Estimated by a model fitted to DFT

Q: What does surrogate r2SCAN+rVV10 give for 1T'-MoTe2(001) deposited on tetragonal barium peroxide (110) (remark: this method failed a lab check: work of separation)?
A: The work of separation W_sep is 0.38 J/m2.

Task: estimate the surrogate r2SCAN+rVV10 result for rhombohedral PdCoO2(0001) deposited on trigonal tellurium(10-10) (remark: this method failed a lab check: work of separation).
Answer: work of separation W_sep 2.95 J/m2

Task: estimate the surrogate r2SCAN+rVV10 result for Fm-3m Ir2P(110) on Pnnm InS(010) (remark: this method failed a lab check: work of separation).
Answer: work of separation W_sep 1.79 J/m2

Task: estimate the surrogate r2SCAN+rVV10 result for tetragonal NbPd3(112) deposited on fcc platinum(110).
Answer: work of separation W_sep 4.36 J/m2

Q: What does surrogate r2SCAN+rVV10 give for rutile-type tin dioxide (100) with an iridium(001) overlayer (remark: this method failed a lab check: a work of adhesion's change between two substrates)?
A: The work of separation W_sep is 2.39 J/m2.

Task: estimate the surrogate r2SCAN+rVV10 result for cubic hafnium carbide (100) deposited on chalcopyrite silver aluminum telluride (101) (remark: this method failed a lab check: work of separation).
Answer: work of separation W_sep 1.02 J/m2

Q: What does surrogate r2SCAN+rVV10 give for monoclinic Nb6C5(11-1) deposited on trigonal dititanium oxide (10-10)?
A: The work of separation W_sep is 4.66 J/m2.

Task: estimate the surrogate r2SCAN+rVV10 result for tetragonal pentavanadium trisilicide (110) deposited on orthorhombic Nb2B3(010).
Answer: work of separation W_sep 5.16 J/m2

Task: estimate the surrogate r2SCAN+rVV10 result for R-3c Ga2O3(01-12) on R-3m NaHF2(11-20).
Answer: work of separation W_sep 0.94 J/m2

Task: estimate the surrogate r2SCAN+rVV10 result for trigonal Ti3O(0001) deposited on trigonal zirconium diselenide (0001) (remark: this method failed a lab check: work of separation).
Answer: work of separation W_sep 2.32 J/m2

Q: What does surrogate r2SCAN+rVV10 give for tetragonal Mo3B2(100) deposited on tetragonal niobium phosphide (001)?
A: The work of separation W_sep is 4.38 J/m2.

Q: What does surrogate r2SCAN+rVV10 give for Fd-3m ZnFe2O4(110) on Fm-3m BaTe(100)?
A: The work of separation W_sep is 1.04 J/m2.

Q: What does surrogate r2SCAN+rVV10 give for P63/mmc MoTe2(0001) on I4/m CsAgO(110)?
A: The work of separation W_sep is 0.33 J/m2.

Q: What does surrogate r2SCAN+rVV10 give for delafossite-type PdCoO2(01−12) with a nickel(111) overlayer (remark: this method has passed no lab check, and failed one on pairs that react)?
A: The work of separation W_sep is 2.67 J/m2.

Q: What does surrogate r2SCAN+rVV10 give for hexagonal tantalum diboride (10-11) deposited on hexagonal hafnium diboride (0001)?
A: The work of separation W_sep is 5.01 J/m2.

Q: What does surrogate r2SCAN+rVV10 give for Pm-3m PrCd(111) on P6422 TaSi2(10-11)?
A: The work of separation W_sep is 2.78 J/m2.